Approximate values from a learned model.

| crystal | space group | case | functional | ΔH_sol (elemental solute reference) [eV] |
|---|---|---|---|---|
| tetragonal Sn | I41/amd, no. 141 | dilute limit of Ti doping | ML-r2SCAN | 0.6 |